Surrogate-model predictions

Vacancy-assisted diffusion of substitutional As on Si sites in 4H-silicon carbide (+3 charge state) was studied in surrogate DFT-HSE06, where its migration barrier equals 6.58 eV.
V_Ga-Fe_i in gallium arsenide was studied in estimated DFT-HSE06, where its binding energy (positive if they attract) (between neutral defects) equals 1.79 eV.
Ag on La's site next to interstitial Na in hexagonal La2O3 [P-3m1] was studied in ML-DFT-HSE06 (remark: shallow levels aren't counted), where its transition level below conduction band (0/-1) equals 4.2 eV.
P_C-Se_C in cubic diamond (carbon) was studied in ML-estimated DFT-HSE06, where its binding energy (positive if they attract) (P_C(0) + Se_C(0) → P_C–Se_C(0)) equals 0.8 eV.
Sc_Zn-Li_i in cubic zinc sulfide was studied in ML-estimated DFT-HSE06 (remark: shallow levels aren't counted), where its transition level above valence band (+2/0) equals 2.53 eV.
Be_In-Re_In in bixbyite indium oxide [Ia-3] was studied in estimated DFT-HSE06, where its binding energy (positive if they attract) (Be_In(-1) + Re_In(+4) → Be_In–Re_In(+3)) equals 1.85 eV.
Within surrogate DFT-HSE06, V_As-Mn_i in aluminum arsenide is found to have a binding energy (positive if they attract) (v_As(-1) + Mn_i(+1) → v_As–Mn_i(0)) of 1.87 eV.
Al on Ti's site next to Fe on Sr's site in tetragonal SrTiO3 [I4/mcm] was studied in ML-DFT-HSE06, where its binding energy (positive if they attract) (Al_Ti(-1) + Fe_Sr(0) → Al_Ti–Fe_Sr(-1)) equals -0.01 eV.
Within ML-predicted DFT-HSE06, Cl_i-F_i in silicon (remark: shallow levels aren't counted) is found to have a transition level above valence band (+2/0) of 0.22 eV.
As_O-H_i in monoclinic hafnium oxide [P2_1/c] was studied in estimated DFT-HSE06, where its binding energy (positive if they attract) (Fermi level at mid-gap) equals 0.95 eV.
Within ML-predicted DFT-HSE06, As_Ge-Ga_O in rutile germanium dioxide is found to have a binding energy (positive if they attract) (Fermi level at mid-gap) of 0.48 eV.
A vacancy of Zr next to a vacancy of Zr in monoclinic ZrO2 [P21/c] was studied in ML-estimated DFT-HSE06, where its binding energy (positive if they attract) (Fermi level at the host's own trapped hole's level) equals 1.06 eV.
Within ML-predicted DFT-HSE06, Ge_Si-Nb_Si in beta-silicon nitride is found to have a binding energy (positive if they attract) (between neutral defects) of 0.07 eV.
Migration of the B interstitial in α-quartz silica (+1 charge state) was studied in estimated DFT-r2SCAN, where its migration barrier equals 1.5 eV.
Within ML-estimated DFT-r2SCAN, vacancy-assisted diffusion of substitutional N on Te sites in cadmium telluride (+1 charge state) is found to have a migration barrier of 1.48 eV.
Within ML-estimated DFT-HSE06, Ga_O-F_i in monoclinic HZO [Pc] (alloy with ordered site occupancy) (remark: shallow levels aren't counted) is found to have a transition level above valence band (-1/-2) of 3.42 eV.
Within ML-estimated DFT-HSE06, P_Al-S_O in corundum (alumina) is found to have a binding energy (positive if they attract) (P_Al(-4) + S_O(0) → P_Al–S_O(-4)) of 1.31 eV.
Pt_Ge-Si_Ge in germanium was studied in ML-estimated DFT-HSE06, where its binding energy (positive if they attract) (between neutral defects) equals 0.05 eV.
Within ML-predicted DFT-r2SCAN, migration of the W interstitial in wurtzite beryllium oxide (+3 charge state) is found to have a migration barrier of 2.26 eV.
F_O-Y_Si in sinoite (disilicon dinitride oxide) was studied in ML-predicted DFT-HSE06, where its binding energy (positive if they attract) (F_O(+1) + Y_Si(-1) → F_O–Y_Si(0)) equals 2.1 eV.
Mo on Ga's site next to interstitial N in β-Ga2O3 [C2/m] was studied in ML-predicted DFT-HSE06, where its binding energy (positive if they attract) (Mo_Ga(0) + N_i(-1) → Mo_Ga–N_i(-1)) equals 0.53 eV.
Within surrogate DFT-HSE06, Y on Ti's site next to interstitial Ni in anatase TiO2 [I41/amd] is found to have a binding energy (positive if they attract) (Y_Ti(-1) + Ni_i(+2) → Y_Ti–Ni_i(+1)) of 0.22 eV.
As on Ga's site next to Re on Zn's site in InGaZnO4 [P2/m] (an ordered alloy) was studied in surrogate DFT-HSE06, where its binding energy (positive if they attract) (between neutral defects) equals 0.29 eV.
Within surrogate DFT-HSE06, La_Ca-C_i in α-calcium fluoride is found to have a binding energy (positive if they attract) (La_Ca(+1) + C_i(+1) → La_Ca–C_i(+2)) of -0.35 eV.
Within surrogate DFT-HSE06, Ca_Zn-H_i in zinc telluride is found to have a binding energy (positive if they attract) (Fermi level at mid-gap) of 0.27 eV.
Ga_Ge-Ni_i in zinc-blende SiGe (alloy with ordered site occupancy) was studied in ML-predicted DFT-HSE06, where its binding energy (positive if they attract) (between neutral defects) equals 0.64 eV.
Ca_Ga-O_As in CuAu-I ordered InGaAs2 (alloy with ordered site occupancy) was studied in ML-estimated DFT-HSE06, where its binding energy (positive if they attract) (Ca_Ga(-1) + O_As(+1) → Ca_Ga–O_As(0)) equals 1.38 eV.
Vacancy-assisted diffusion of substitutional Se on O sites in garnet YAG (neutral) was studied in surrogate DFT-r2SCAN, where its migration barrier equals 3.64 eV.
C_S-Ca_Mo in molybdenite (molybdenum disulfide) [P6_3/mmc] was studied in ML-predicted DFT-HSE06, where its binding energy (positive if they attract) (C_S(0) + Ca_Mo(0) → C_S–Ca_Mo(0)) equals 1.43 eV.
F on Sb's site next to N on Sb's site in zinc-blende GaSb [F-43m] was studied in surrogate DFT-HSE06 (remark: shallow levels aren't counted), where its transition level above valence band (+1/0) equals 0.27 eV.
Within estimated DFT-HSE06, Ca on Y's site next to P on Y's site in cubic Y2O3 [Ia-3] is found to have a binding energy (positive if they attract) (Ca_Y(-1) + P_Y(0) → Ca_Y–P_Y(-1)) of 0.25 eV.
Within ML-DFT-HSE06, substitutional Nb on the B site neighboring substitutional Cu on the B site in cubic boron arsenide (remark: shallow levels aren't counted) is found to have a transition level above valence band (-1/-2) of 1.83 eV.